Machine-learning estimates, not calculations

We ran estimated HSE06 on the gallium-carbon pair (Ga<sub>C</sub>–C<sub>Si</sub>) in 4H-carborundum (space group P6<sub>3</sub>mc) (remark: shallow levels aren't counted) and found that its acceptor level (0/-1) above E<sub>v</sub> is 1.59 eV.